{"compound": "cubic KBr (110)/hexagonal LaBr₃ (10-11)", "method": "ML-r2SCAN+rVV10", "remark": "this method failed a lab check", "work of separation [J/m²]": 0.32}